ML estimates for known or invented materials (not first-principles results)

1. Zr2Si (001) [I4/mcm]/Y2C (0001) [R-3m] interface, coincidence cell 2: ML-r2SCAN+rVV10 (remark: this method failed a lab check) work of separation 2.81 J/m²
2. Ag2P3 (C2/m), Ge on P's site: ML-r2SCAN with HSE06 band edges (remark: further charges may be stable) transition level above valence band (0/-1) 0.03 eV